These notes report only estimates from a machine-learned model of what the named methods would give, not calculations or measurements. Some random noise has been added.

The ML-estimated HSE06 functional places the binding energy (positive if they attract) (between neutral defects) for the Al-N pair (Al_i–N_i) in magnesia (Fm-3m, cubic) at 7.8 eV.
The table lists the ML-estimated r2SCAN dopant segregation energy for the Ge_Si substitutional defect where TiOs meets silicon (111) (remark: an idealized interface) as about 0.1 eV.
Method: ML-estimated r2SCAN; property: work of adhesion (energy per area to part the interface into relaxed surfaces, leaving the impurity where the energy is lower); structure: iridium (111) on ruthenium dioxide (110) with Ti impurities at 8.9e14 cm⁻² trapped beneath the film (remark: not checked against measurements); value: 3.2 J m-2.
Question: For silver (111) on Hf-ended hafnium diboride (0001) with 13.5 atoms of C per square nanometre between them (remark: this method has passed no lab check, and failed one on pairs that react), what is the relaxed work of separation in ML-estimated r2SCAN+rVV10? Answer: 1.4 J m-2.
What does ML-estimated r2SCAN give for the dopant segregation energy (best interface site relative to the semiconductor interior, negative if the interface is preferred) of an interstitial Co atom located at the germanium (001)/a-Ga2O3 boundary (remark: an idealized interface; a learned potential made the glass)? -0.9 eV.
The table lists the ML-estimated HSE06 E_bind for neutral defects (energy released on pairing) for a defect pair of a Ti-on-B substitution and the Cl interstitial in cubic boron nitride (F-43m) as 4.0 eV.
Going by ML-estimated r2SCAN, the work of separation after relaxation for the scandium (0001)-on-TiSi-ended pentatitanium trisilicide (0001) interface carrying 13.9 atoms of Al per square nanometre (remark: not checked against measurements) should be 2.29 J m-2.
Next is the molybdenum (110)/C-ended ditungsten carbide (110) stack with H impurities at 3.8e14 cm⁻² between the layers (remark: not checked against measurements), where ML-estimated r2SCAN puts the work of separation (relaxed, with the impurity staying on whichever surface gives the lower energy) at 3.52 J m-2.
For the binding energy of the added interstitial of the S2V complex in diamond-cubic Ge (Fd-3m) with the Li interstitial attached (remark: all defects neutral), ML-estimated HSE06 yields 1.92 eV.
Checked the ML-estimated HSE06 complex binding energy (neutral defects, positive means attraction) for the S_O–Al_i center in θ-alumina (C2/m) and got about -0.6 eV.
System: a defect pair of an interstitial Al atom and substitutional Au in diamond cubic Si (Fd-3m); functional: ML-estimated HSE06; binding energy for neutral pair from neutral constituents (isolated defects minus complex): 1.89 eV.
If ML-estimated HSE06 is used for a vacancy–Cu defect pair (V_As–Cu_i) in CuAu-type In0.5Ga0.5As (atomically ordered alloy), the resulting binding energy (positive if they attract) (between neutral defects) is about 1.20 eV.
The relaxed interfacial work of separation for the iridium (001)-on-zirconium silicate (100) interface carrying S at 0.38 monolayer coverage (remark: not checked against measurements), according to ML-estimated r2SCAN, is about 0.1 J m-2.
Using ML-estimated HSE06, we find that the E_bind for neutral defects (> 0 is attractive) for a Ru–Na defect pair (Ru_{Si}–Na_{i}) in hafnon (hafnium(IV) silicate) is about 5.3 eV.
For the work of adhesion (energy per area to part the interface into relaxed surfaces, leaving the impurity where the energy is lower) of chromium (110) on yttrium oxyfluoride (0001) with a sheet density of 1.0e15 F atoms per cm² between them (remark: not checked against measurements), ML-estimated r2SCAN yields 0.46 J m-2.
